Surrogate-model predictions

Task: estimate the ML-predicted r2SCAN+rVV10 result for Al (110) (Fm-3m) on a LaBi (100) (Fm-3m) substrate.
Answer: separation work 1.04 J/m²

Q: What does ML-predicted r2SCAN+rVV10 give for a film of Y (0001) on zircon-type YPO4 (100) (remark: this method failed a lab check: a work of adhesion's change between two substrates)?
A: The ideal work of separation (W_sep) is 1.32 J/m².

Task: estimate the ML-predicted r2SCAN+rVV10 result for RbLuO2 (10-14) (R-3m) on a Cu2GeS3 (010) (Cc) substrate.
Answer: separation work 0.83 J/m²

Task: estimate the ML-predicted r2SCAN+rVV10 result for Fm-3m Cu(100) on C2/m TaTe2(20-1).
Answer: separation work 1.26 J/m²

Q: What does ML-predicted r2SCAN+rVV10 give for Pm-3m ScPt3(100) on Pnma CaTiO3(010) (remark: this method failed a lab check: work of separation)?
A: The separation work is 2.69 J/m².

Q: What does ML-predicted r2SCAN+rVV10 give for YSe (100) (Fm-3m) on a NiCl2 (0001) (R-3m) substrate (remark: this method failed a lab check: work of separation)?
A: The separation work is 0.39 J/m².

Task: estimate the ML-predicted r2SCAN+rVV10 result for R3m KBrO3(11-20) on P-3m1 BaMg2P2(10-11).
Answer: separation work 0.63 J/m²

Task: estimate the ML-predicted r2SCAN+rVV10 result for PdCu3 (111) (Pm-3m) on a ZrTe2 (0001) (P-3m1) substrate.
Answer: separation work 1.22 J/m²

Task: estimate the ML-predicted r2SCAN+rVV10 result for Co (110) (Fm-3m) on a Cr5B3 (112) (I4/mcm) substrate.
Answer: separation work 4.42 J/m²

Q: What does ML-predicted r2SCAN+rVV10 give for Ag3Sn (100) (Pmmn) on a TiAlN2 (001) (P4/mmm) [rock salt (100)] substrate?
A: The separation work is 1.65 J/m².

Task: estimate the ML-predicted r2SCAN+rVV10 result for CrB4 (100) (Pnnm) on a MgF2 (101) (P42/mnm) substrate (remark: this method failed a lab check: work of separation).
Answer: separation work 1.13 J/m²

Task: estimate the ML-predicted r2SCAN+rVV10 result for Fm-3m TiN(100) on P63/mmc MoTe2(0001) (remark: this method failed a lab check: work of separation).
Answer: separation work 0.74 J/m²

Q: What does ML-predicted r2SCAN+rVV10 give for F-43m CdS(100) on F-43m ZnTe(100)?
A: The separation work is 1.48 J/m².

Q: What does ML-predicted r2SCAN+rVV10 give for Pd2Si (10-10) (P-62m) on a Co2B (110) (I4/mcm) substrate?
A: The separation work is 4.23 J/m².

Q: What does ML-predicted r2SCAN+rVV10 give for I4/m Ba2CaWO6(110) on Fm-3m KF(100)?
A: The separation work is 0.57 J/m².

Q: What does ML-predicted r2SCAN+rVV10 give for La (111) (Fm-3m) on a NbAs (001) (I41md) substrate?
A: The separation work is 3.38 J/m².